Properties predicted by machine learning for known or invented materials (not calculations)

With ML-r2SCAN, we obtain for the (001) surface plane of Fe4V3O10 (I4/mmm, tetragonal) an E_surf of 0.96 J m⁻².
Calculations on the (0001) surface plane of Sr3La4O9 (R32, rhombohedral) with ML-r2SCAN yield an E_surf of 1.00 J m⁻².
Calculations on the (100) surface plane of CaIr2Si2 (I4/mmm, tetragonal) with ML-r2SCAN+rVV10 yield an E_surf of 2.04 J m⁻².
With ML-r2SCAN, we obtain for the (010) surface plane of PtAu3 (Pmmn, orthorhombic) an E_surf of 1.13 J m⁻².
With ML-r2SCAN, we obtain for the (001) surface plane of MoCoP (Pnma, orthorhombic) an E_surf of 2.53 J m⁻².
Calculations on the (100) surface of Y4LiN2 (Cmcm) with ML-r2SCAN yield an E_surf of 1.11 J m⁻².
With ML-r2SCAN, we obtain for the (112) surface plane of BaNbO3 (Pnma, orthorhombic) an E_surf of 1.32 J m⁻².
Calculations on the (103) surface plane of Si2Nb5O9 (P4/mmm, tetragonal) with ML-r2SCAN+rVV10 yield an E_surf of 1.66 J m⁻².
With ML-LDA, we obtain for the (11-20) surface of CoAuTe2 (R-3m) an E_surf of 0.69 J m⁻².
With ML-r2SCAN, we obtain for the (116) surface plane of Ti2FeIn2 (I4/mmm, tetragonal) an E_surf of 1.27 J m⁻².
With ML-r2SCAN, we obtain for the (201) surface of DyAlCo3GeC2 (P4/mmm) an E_surf of 1.74 J m⁻².
With ML-r2SCAN, we obtain for the (301) surface plane of In2Cu7Se14O (P4_2/mnm, tetragonal) an E_surf of 0.31 J m⁻².
With ML-r2SCAN, we obtain for the (011) surface plane of LiFeP2O7 (P-1, triclinic) an E_surf of 0.61 J m⁻².
With ML-r2SCAN+rVV10, we obtain for the (10-1) surface plane of Ag2HgGeTe2S2 (P1, triclinic) an E_surf of 0.38 J m⁻².
With ML-r2SCAN, we obtain for the (114) surface plane of In6Si2Ge5Pt13 (I4/mmm, tetragonal) an E_surf of 1.06 J m⁻².
With ML-r2SCAN, we obtain for the (311) surface plane of LiRh2Si (Fm-3m, cubic) an E_surf of 2.10 J m⁻².
Calculations on the (10-2) surface plane of S2O5 (P2_1/c, monoclinic) with ML-r2SCAN+rVV10 yield an E_surf of 0.14 J m⁻².
With ML-r2SCAN+rVV10, we obtain for the (10-10) surface plane of LiInSi (P6_3mc, hexagonal) an E_surf of 0.82 J m⁻².
With ML-r2SCAN+rVV10, we obtain for the (101) surface plane of Na2In2Bi2Sb5As (C2/m, monoclinic) an E_surf of 0.45 J m⁻².
With ML-r2SCAN, we obtain for the (10-10) surface of RbSiAsTe (P63mc) an E_surf of 0.17 J m⁻².
With ML-r2SCAN, we obtain for the (02-21) surface of Hf4Zn3In5PtRh2 (R-3m) an E_surf of 1.42 J m⁻².
Calculations on the (041) surface plane of CeS5 (Cmcm, orthorhombic) with ML-r2SCAN yield an E_surf of 0.15 J m⁻².
With ML-r2SCAN, we obtain for the (100) surface of Na3AsOS3 (Cmc21) an E_surf of 0.25 J m⁻².
With ML-r2SCAN, we obtain for the (101) surface plane of ThRu4B4 (I4_1/acd, tetragonal) an E_surf of 2.51 J m⁻².
Calculations on the (104) surface plane of YSc2ZnN (P4/mmm, tetragonal) with ML-r2SCAN yield an E_surf of 1.53 J m⁻².
With ML-r2SCAN+rVV10, we obtain for the (001) surface plane of Ca2GaGeP (P2_1/m, monoclinic) an E_surf of 0.70 J m⁻².
With ML-r2SCAN, we obtain for the (103) surface plane of N3Ge (I4/mmm, tetragonal) an E_surf of 0.11 J m⁻².
Calculations on the (011) surface of TaRhSb (Pnma) with ML-r2SCAN yield an E_surf of 1.03 J m⁻².
With ML-r2SCAN+rVV10, we obtain for the (111) surface of SrSnAs4S6 (Pn-3m) an E_surf of 0.29 J m⁻².
With ML-r2SCAN, we obtain for the (001) surface plane of KScGeS4 (P2_1, monoclinic) an E_surf of 0.17 J m⁻².
With ML-r2SCAN+rVV10, we obtain for the (001) surface plane of YCu6Si2RhO13 (P1, triclinic) an E_surf of 1.09 J m⁻².
Calculations on the (130) surface of Co4Ni (I4/m) with ML-r2SCAN yield an E_surf of 2.59 J m⁻².